# Neural-network predictions (not first-principles results)

| compound | space group | case | theory | workfunction [eV] |
|---|---|---|---|---|
| DyNb2Ga4 | I4/mmm | (001) slab | ML-r2SCAN | 3.6 |
| Pd4Se | P-421c | (210) surface | ML-r2SCAN | 4.9 |
| PdAuPb | Cmcm | (010) slab | ML-r2SCAN | 4.0 |
| Hf3C2N | Immm | (010) slab | ML-PBEsol | 3.2 |